Machine-learning estimates, not calculations

We ran estimated HSE06 on the nearest-neighbour pair of substitutional Hf on the Mg site and F on the O sublattice in MgO (Fm-3m) and found that its charge-conserving binding energy for F_O(+1) + Hf_Mg(0) + e⁻ → F_O–Hf_Mg(0) is 0.74 eV.

When the Na_Mo-Zn_Mo complex in bulk 2H-MoS2 is calculated with ML-predicted HSE06 (remark: shallow levels aren't counted), the E(-1/-2) − E_VBM is 0.74 eV.